Approximate values from a learned model for known or invented materials:

At the ML-r²SCAN level, a (10-10)-oriented surface of GaInO5Zn2 (#194) shows an ionization potential (IP) of 6.17 eV. At the ML-r²SCAN+rVV10 level, a (10-2)-oriented surface of K2SrTe4Th (#10) shows an ionization potential (IP) of 4.47 eV. At the ML-r²SCAN+U+rVV10 level, the (10-10) surface of BaBiMn3AlO7 (P31c) shows an ionization potential (IP) of 4.22 eV. According to ML-r²SCAN, a (100)-oriented surface of Ca4Ga3LaO10 (#14) has an ionization potential (IP) of 5.51 eV. According to ML-r²SCAN, a (100)-oriented surface of AgBa2IO2 (#6) has an ionization potential (IP) of 4.76 eV. According to ML-r²SCAN, the (100) surface of Li2La4TiCrO12 (P-1) has an ionization potential (IP) of 5.80 eV. According to ML-r²SCAN, a (010)-oriented surface of CaO6V2 (#2) has an ionization potential (IP) of 7.94 eV. According to ML-r²SCAN, a (112)-oriented surface of Br2Cl9IRb4Sb2 (#119) has an ionization potential (IP) of 5.70 eV.